Rough figures, taken from calculations and perturbed at random

Task: estimate the approximate HSE result for a substitutional O impurity at the C site neighboring a vacant C site in beta-silicon carbide.
Answer: complex binding energy (positive if bound) for O_C⁺² + Va_C⁺¹ → (O_C–Va_C)⁺³ 0.31 eV

Q: What does approximate HSE give for a substitutional P impurity neighboring a substitutional S impurity in cubic diamond (carbon)?
A: The (-1/-2) charge transition level above the VBM is 5.61 eV.

Task: estimate the approximate HSE result for Sc on Ga's site next to Zn on Ga's site in wurtzite GaN (P63mc).
Answer: complex binding energy (positive if bound) for Fermi energy at the valence band edge 0.26 eV

Q: What does approximate HSE give for a substitutional Bi impurity neighboring a substitutional C impurity in diamond-cubic germanium (#227)?
A: The complex binding energy (positive if bound) for Fermi energy at the conduction band edge is 0.36 eV.

Task: estimate the approximate HSE result for W on Hf's site next to a vacancy of Hf in monoclinic HfO2 (P21/c) (remark: the host may rearrange around W_Hf–v_Hf(+1); W_Hf–v_Hf can rearrange into a lower defect; the host may rearrange around v_Hf(-1)).
Answer: complex binding energy (positive if bound) for W_Hf⁺² + Va_Hf⁻¹ → (W_Hf–Va_Hf)⁺¹ 1.35 eV

Q: What does approximate HSE give for P on Ge's site next to a vacancy of Si in zinc-blende SiGe (F-43m) (an ordered alloy)?
A: The complex binding energy (positive if bound) for P_Ge⁺¹ + Va_Si⁻³ → (P_Ge–Va_Si)⁻² is 1.52 eV.

Task: estimate the approximate HSE result for a substitutional Mg impurity at the Ga site neighboring an interstitial Li atom in zinc-blende gallium arsenide (#216).
Answer: complex binding energy (positive if bound) for neutral pair from neutral constituents 2.31 eV

Q: What does approximate HSE give for a substitutional Si impurity at the La site neighboring a vacant O site in hexagonal lanthanum oxide?
A: The complex binding energy (positive if bound) for Si_La⁺¹ + Va_O⁺¹ → (Si_La–Va_O)⁺² is 0.12 eV.

Q: What does approximate HSE give for a substitutional Hf impurity at the Ge site neighboring a vacant Ge site in α-quartz germanium dioxide (#152) (remark: Hf_Ge–v_Ge(-2) can rearrange into a lower defect)?
A: The (-1/-2) charge transition level above the VBM is 4.14 eV.

Q: What does approximate HSE give for a substitutional Sb impurity neighboring a substitutional Sb impurity in c-silicon?
A: The (+1/0) charge transition level above the VBM is 0.75 eV.

Task: estimate the approximate HSE result for Si on Al's site next to a vacancy of Al in theta-Al2O3 (C2/m) (remark: the host may rearrange around Si_Al–v_Al(+2); the host may rearrange around Si_Al–v_Al(+1)).
Answer: (+2/+1) charge transition level above the VBM 0.19 eV

Q: What does approximate HSE give for Al on Zr's site next to interstitial H in HfZrO4 (Pc) (an ordered alloy)?
A: The (+1/0) charge transition level above the VBM is -0.16 eV.

Q: What does approximate HSE give for diffusion of interstitial Li in bulk 2H-tungsten diselenide (#194) (singly positive)?
A: The migration barrier within the (0 0 1) plane is 0.37 eV.

Task: estimate the approximate HSE result for a substitutional Zr impurity at the Y site neighboring a vacant O site in C-type yttrium oxide.
Answer: (-1/-2) charge transition level above the VBM 6.36 eV

Task: estimate the approximate HSE result for a substitutional Si impurity at the In site neighboring a substitutional Zn impurity at the In site in bixbyite indium oxide (#206).
Answer: complex binding energy (positive if bound) for Si_In⁺¹ + Zn_In⁰ → (Si_In–Zn_In)⁺¹ 0.76 eV

Task: estimate the approximate HSE result for a substitutional Al impurity at the Zn site neighboring a substitutional Al impurity at the Zn site in wurtzite zinc oxide.
Answer: complex binding energy (positive if bound) for Fermi energy at the conduction band edge -0.29 eV

Q: What does approximate HSE give for a B antisite on the N site neighboring a substitutional Be impurity at the B site in h-boron nitride (remark: B_N–Be_B(+1) may not be converged)?
A: The (+1/0) charge transition level above the VBM is 1.76 eV.

Task: estimate the approximate HSE result for a substitutional B impurity at the Si site neighboring a substitutional C impurity at the O site in alpha-quartz silica (remark: B_Si–C_O(+3) may not be converged; the host may rearrange around B_Si–C_O(+3)).
Answer: complex binding energy (positive if bound) for B_Si⁺¹ + C_O⁺² → (B_Si–C_O)⁺³ 5.57 eV

Task: estimate the approximate HSE result for N on O's site next to a vacancy of Zn in InGaZnO4 (P2/m) (an ordered alloy) (remark: N_O–v_Zn(+3) can rearrange into a lower defect; the host may rearrange around N_O–v_Zn(+3); N_O–v_Zn can rearrange into a lower defect; N_O(+4) may not be converged).
Answer: complex binding energy (positive if bound) for N_O⁺⁴ + Va_Zn⁻¹ → (N_O–Va_Zn)⁺³ 5.5 eV

Q: What does approximate HSE give for a substitutional Be impurity at the Ga site neighboring a vacant Ga site in cubic gallium antimonide (remark: Be_Ga–v_Ga(-1) may not be converged)?
A: The complex binding energy (positive if bound) for Be_Ga⁻¹ + Va_Ga⁻¹ + h⁺ → (Be_Ga–Va_Ga)⁻¹ is -0.11 eV.

Q: What does approximate HSE give for a substitutional B impurity at the Si site neighboring a substitutional C impurity at the Si site in β-silicon nitride?
A: The complex binding energy (positive if bound) for B_Si⁰ + C_Si⁰ → (B_Si–C_Si)⁰ is 1.13 eV.

Task: estimate the approximate r²SCAN result for diffusion of interstitial Zr in wurtzite aluminum nitride (#186) (net charge +4) (remark: In r2SCAN a form with the displaced host atom further from the guest, or the host further rearranged, lies up to 0.6 eV below the lowest compact form).
Answer: migration barrier within the (0 0 1) plane 2.74 eV

Q: What does approximate HSE give for a substitutional Sn impurity at the Ga site neighboring an interstitial H atom in β-gallium oxide (#12)?
A: The complex binding energy (positive if bound) for Sn_Ga⁺¹ + H_i⁺¹ → (Sn_Ga–H_i)⁺² is -0.34 eV.

Q: What does approximate HSE give for a substitutional Cd impurity at the In site neighboring a substitutional Cd impurity at the In site in cubic indium phosphide (#216)?
A: The complex binding energy (positive if bound) for Cd_In⁻¹ + Cd_In⁻¹ → (Cd_In–Cd_In)⁻² is -0.13 eV.